Properties predicted by machine learning for known or invented materials:

A Ge(Al) center in Al₂CS [P4̄m2] was studied in ML-r²SCAN with HSE06 band edges (remark: further charges may be stable), where its (+/0) charge transition level above the VBM equals 1.13 eV.

Within ML-DFT (r2SCAN), an Ag₃Sn gate on amorphous ZrO₂ (remark: a learned potential made the glass) is found to have a work per unit area to separate the interface without relaxation of 0.45 J/m^2.

Within ML-DFT (r2SCAN), AlMg₃O₇Sb [I4mm] is found to have an effective mass of electrons of 0.40 m_0.

the (011̄2) Co₂Ni₃Sc surface [P3̄m1] was studied in ML-RPBE, where its DFT (RPBE) adsorption energy for H* equals -0.67 eV.

CeHf₂MnNO₇Sr₂ [P4bm] was studied in ML-DFT (r2SCAN), where its B_0 equals 144 GPa.

Within ML-RPBE, the (100) Fe₂Ge surface [Pnma] is found to have a work function φ of 4.24 eV.

A Co(Li) center in LiN₃Si₂ [Cmc2₁] was studied in ML-r²SCAN with HSE06 band edges (remark: further charges may be stable), where its acceptor ionization energy (0/-) equals 5.00 eV.

Co2(SeO3)F2 [Cm] was studied in ML-r²SCAN+U and HSE06, where its electronic dielectric constant equals 3.17.

Within ML-DFT (r2SCAN), the (100) Au₂CuLa₈ surface [C2/m] is found to have an O adsorption energy (r2SCAN) of -3.50 eV.

Within ML-r²SCAN+rVV10, Al₃Sc(111) on Nb₂C(011̄2) (anti-CdI2 structure) (remark: this method failed a lab check) is found to have an interfacial work of separation of 3.12 J/m^2.

amorphous TaSiOxNy (Ta:Si = 61:39, O:N = 50:50) was studied in ML-r²SCAN+rVV10 (remark: a learned potential made the glass), where its energy of formation from the elements equals -2.00 eV per atom.

P63/mmc Zr2InN(0001) on F-43m GaP(111)B, fit 2 was studied in ML-r²SCAN+rVV10 (remark: this method failed a lab check), where its interfacial work of separation equals 3.65 J/m^2.